Estimated by a model fitted to DFT

## wurtzite aluminum nitride, interstitial arsenic diffusion, 1+ charge state
surrogate DFT (r2SCAN) results
migration barrier: 0.96 eV

## 3C-silicon carbide, vacancy-mediated nitrogen diffusion on the carbon sublattice, 3+ charge state
surrogate DFT (r2SCAN) results
migration barrier: 4.66 eV

## hexagonal boron nitride, interstitial lanthanum diffusion, 3+ charge state
ML-predicted DFT (r2SCAN) results
migration barrier: 0.87 eV

## wurtzite zinc oxide, interstitial ruthenium diffusion, 1+ charge state
ML-predicted DFT (r2SCAN) results
migration barrier: 0.93 eV